Surrogate-model predictions

crystal & symmetry & system & method & remark & result \\
\hline
monoclinic HfO2 & P21/c & interstitial Mn next to interstitial O & ML-estimated HSE06 & - & pairing energy (Fermi energy at mid-gap, positive = bound) 1.5 eV \\
wurtzite GaN & P63mc & As on Ga's site next to Cd on Ga's site & estimated HSE06 & - & pairing energy (As$_{\mathrm{Ga}}$[0] + Cd$_{\mathrm{Ga}}$[-1] → (As$_{\mathrm{Ga}}$–Cd$_{\mathrm{Ga}}$)[-1], positive = bound) 0.25 eV \\
SiC & P6$_{3}$mc & interstitial magnesium (Mg$_{\mathrm{i}}$) diffusion, 4H, charge state +2 & estimated r2SCAN & - & migration barrier 2.39 eV \\
α-quartz SiO2 & P3221 & P on Si's site next to Re on Si's site & ML-HSE06 & shallow levels aren't counted & (-1/-2) CTL above the VBM 7.22 eV \\
Al$_{2}$O$_{3}$ & C2/m & interstitial molybdenum (Mo$_{\mathrm{i}}$) diffusion, θ-phase, charge state 0 & ML-HSE06 & - & migration barrier 0.52 eV \\
MgO & - & C$_{\mathrm{O}}$-S$_{\mathrm{O}}$ & estimated HSE06 & shallow levels aren't counted & (-1/-2) CTL above the VBM 4.35 eV \\
beta-Ga2O3 & C2/m & Sn on Ga's site next to interstitial C & ML-HSE06 & - & pairing energy (Fermi energy at the conduction band edge, positive = bound) 0.07 eV \\
beta-Si$_{3}$N$_{4}$ & P6$_{3}$/m & Ga$_{\mathrm{Si}}$-Va$_{\mathrm{N}}$ & ML-estimated HSE06 & - & pairing energy (Ga$_{\mathrm{Si}}$[-1] + Va$_{\mathrm{N}}$[-1] → (Ga$_{\mathrm{Si}}$–Va$_{\mathrm{N}}$)[-2], positive = bound) 0.04 eV \\
Si & - & I$_{\mathrm{Si}}$-Va$_{\mathrm{Si}}$ & estimated HSE06 & - & pairing energy (I$_{\mathrm{Si}}$[0] + Va$_{\mathrm{Si}}$[-1] → (I$_{\mathrm{Si}}$–Va$_{\mathrm{Si}}$)[-1], positive = bound) 3.39 eV \\
TiC & Fm-3m & Ta migration by the vacancy mechanism, rock-salt, on C's site, paired with a vacancy of C & ML-predicted r2SCAN & - & migration barrier 5 eV \\
m-ZrO$_{2}$ & - & Mg$_{\mathrm{Zr}}$-Mn$_{\mathrm{Zr}}$ & ML-HSE06 & - & pairing energy (Mg$_{\mathrm{Zr}}$[-2] + Mn$_{\mathrm{Zr}}$[0] → (Mg$_{\mathrm{Zr}}$–Mn$_{\mathrm{Zr}}$)[-2], positive = bound) 0.23 eV \\
Cu$_{2}$O & Pn-3m & interstitial titanium (Ti$_{\mathrm{i}}$) diffusion, cuprite, charge state +4 & estimated r2SCAN & - & migration barrier 0.9 eV \\
HfZrO4 & Pc & Ca on Hf's site next to W on Hf's site, an ordered alloy & ML-HSE06 & shallow levels aren't counted & (0/-1) CTL above the VBM 3.43 eV \\
rhombohedral LaAlO$_{3}$ & - & Ni$_{\mathrm{Al}}$-Sr$_{\mathrm{Al}}$ & estimated HSE06 & - & pairing energy (Ni$_{\mathrm{Al}}$[+1] + Sr$_{\mathrm{Al}}$[+1] → (Ni$_{\mathrm{Al}}$–Sr$_{\mathrm{Al}}$)[+2], positive = bound) 0.52 eV \\
Ge & - & Al$_{\mathrm{Ge}}$-C$_{\mathrm{i}}$ & ML-estimated HSE06 & shallow levels aren't counted & (+1/0) CTL above the VBM 0.08 eV \\
zinc-blende SiGe & - & Lu$_{\mathrm{Ge}}$-Ru$_{\mathrm{Ge}}$, ordered alloy phase & ML-estimated HSE06 & - & pairing energy (Lu$_{\mathrm{Ge}}$[-1] + Ru$_{\mathrm{Ge}}$[0] → (Lu$_{\mathrm{Ge}}$–Ru$_{\mathrm{Ge}}$)[-1], positive = bound) 0.38 eV \\
wurtzite AlN & P63mc & B on Al's site next to Mn on Al's site & estimated HSE06 & - & pairing energy (B$_{\mathrm{Al}}$[0] + Mn$_{\mathrm{Al}}$[+2] → (B$_{\mathrm{Al}}$–Mn$_{\mathrm{Al}}$)[+2], positive = bound) 0.45 eV \\
cubic Sc2O3 & Ia-3 & In on Sc's site next to interstitial C & surrogate HSE06 & - & pairing energy (In$_{\mathrm{Sc}}$[0] + C$_{\mathrm{i}}$[+4] → (In$_{\mathrm{Sc}}$–C$_{\mathrm{i}}$)[+4], positive = bound) 0.18 eV \\
cubic Y2O3 & Ia-3 & Zn on Y's site next to interstitial H & estimated HSE06 & shallow levels aren't counted & (0/-2) CTL above the VBM 3.96 eV \\
ZnTe & F-43m & Ga migration by the interstitial mechanism, zinc-blende, charge +3 & ML-predicted HSE06 & - & migration barrier 1.01 eV \\
TiO$_{2}$ & P4$_{2}$/mnm & interstitial tungsten (W$_{\mathrm{i}}$) diffusion, rutile, charge state +4 & ML-estimated HSE06 & - & migration barrier 1.79 eV \\
ZnO & - & oxygen-vacancy-assisted migration of oxygen-site phosphorus, charge state +3 & ML-estimated r2SCAN & - & migration barrier 1.67 eV \\
C & Fd-3m & Va$_{\mathrm{C}}$-K$_{\mathrm{i}}$ & ML-HSE06 & - & pairing energy (Va$_{\mathrm{C}}$[-2] + K$_{\mathrm{i}}$[+1] → (Va$_{\mathrm{C}}$–K$_{\mathrm{i}}$)[-1], positive = bound) 7.03 eV \\
bixbyite In2O3 & Ia-3 & K on In's site next to O on In's site & estimated HSE06 & shallow levels aren't counted & (0/-1) CTL above the VBM 1.46 eV \\